Surrogate-model predictions

palladium monotelluride (101̄0) (P6₃/mmc) on top of titanium disilicide (001) (Cmcm) by ML-r2SCAN+rVV10 => work of separation 1.73 J/m²
AgMg(110) deposited on TiAl-terminated antiperovskite-structured Ti₃AlC(111) by ML-r2SCAN+rVV10 (remark: this method has passed no lab check, and failed one on pairs that react) => work of separation 2.67 J/m²
AlGaAs₂(100) (P4̄m2) [zincblende (110)] on top of silicon carbide (110) (F4̄3m) by ML-r2SCAN+rVV10 => work of separation 1.79 J/m²
molybdenum mononitride (101̄1) (P6₃mc) on top of silver(100) (Fm3̄m) by ML-r2SCAN+rVV10 => work of separation 2.02 J/m²
P-3c1 Mg4Ta2O9(0001) on Pnma YAlO3(110) by ML-r2SCAN+rVV10 => work of separation 2.03 J/m²
P63/mmc Hf2S(10-12) on C2/m Ni3Sn4(100) by ML-r2SCAN+rVV10 => work of separation 3.58 J/m²
AlTi₄N₃(0001) (P6₃/mmc) on top of bismuth vanadate (111̄) (C2/c) by ML-r2SCAN+rVV10 (remark: this method failed a lab check: work of separation) => work of separation 3.65 J/m²
P-6m2 MoC(11-20) on R-3m SrZrN2(10-14) by ML-r2SCAN+rVV10 (remark: this method failed a lab check: work of separation) => work of separation 1.62 J/m²